Estimates, from a fitted model

# ML-estimated direct gap [eV]; ML-estimated enthalpy of formation [eV/atom]; ML-estimated melting temperature [K]
SrHoCsSe₃ = 3.25 -2.09 1704
PbIn₆Te₉.₅S₀.₅ = 1.21 -0.42 932